formula  symmetry  theory  heat of formation [eV atom⁻¹]
tetragonal Ni6Sr2P5  I4/mmm, #139  ML-r2SCAN meta-GGA  -0.79
monoclinic Mn2TeO5  P21/c, #14  ML-r2SCAN meta-GGA  -1.59
orthorhombic SnNa2Te2S  Cmc21, #36  ML-r2SCAN+rVV10  -0.76
monoclinic Ga2Zn3Se6  C2, #5  ML-r2SCAN meta-GGA  -0.79
tetragonal Pu2NaK3O6  I-4, #82  ML-r2SCAN+U  -2.58
tetragonal Mo6Ir  P4/m, #83  ML-r2SCAN meta-GGA  -0.02
orthorhombic GaZn2LaGe  Imm2, #44  ML-r2SCAN meta-GGA  -0.54
Sr2Mg3Ag  R-3m  ML-r2SCAN meta-GGA  -0.12
cubic MgBiSrBaO6  F-43m, #216  ML-r2SCAN meta-GGA  -2.19
orthorhombic Al4K12As6O13  Cccm, #66  ML-r2SCAN meta-GGA  -1.94
Rh4Ir3Pt  C2/m  ML-r2SCAN meta-GGA  0.00
thiospinel nickel cobalt sulphide  -  ML-r2SCAN meta-GGA  -0.54
Sr2Fe4AlSn3  P-4m2  ML-r2SCAN meta-GGA  -0.11
MnPtTaO6  C2/c  ML-r2SCAN meta-GGA  -1.92
orthorhombic C9H11BrCuN6  Pmn21, #31  ML-r2SCAN+rVV10  -0.03
tetragonal WFe2CaSr6O14  P4/n, #85  ML-r2SCAN meta-GGA  -2.72
SrZn6Cu4GeS11  C2/c  ML-r2SCAN+rVV10  -0.80
TiCdAl2As4  I-4  ML-DFT (PBEsol)  -0.34
monoclinic Zr10Pr2Si2S6O15  C2/m, #12  ML-DFT (PBEsol)  -2.76
triclinic Ti2BaF11  P-1, #2  ML-r2SCAN meta-GGA  -3.52
K2Zn2ZrS5  Cmc21  ML-optB88-vdW  -1.31
monoclinic In3LaS6  P21/m, #11  ML-r2SCAN+rVV10  -1.21
trigonal Ni8VTi7P8  P3m1, #156  ML-DFT-LDA  -1.08
orthorhombic Si2Mo3Au4Se10S2  Imm2, #44  ML-r2SCAN meta-GGA  -0.43
monoclinic InPt2Pd8  C2/m, #12  ML-r2SCAN meta-GGA  -0.18
orthorhombic LaCaPPo  Cccm, #66  ML-r2SCAN+rVV10  -1.66
monoclinic Sn3SeS2  P21/m, #11  ML-r2SCAN+rVV10  -0.48
MgAu2Al6  P-3m1  ML-r2SCAN meta-GGA  -0.29
rhombohedral Ir2Ge3  R-3c, #167  ML-r2SCAN meta-GGA  -0.17
monoclinic Ac4O5  P2/m, #10  ML-r2SCAN meta-GGA  -3.27
rhombohedral Li4Pu8HCl8  R3m, #160  ML-r2SCAN+rVV10  -1.52
Li4Cr2Co2TeS7  Fddd  ML-r2SCAN+rVV10  -0.95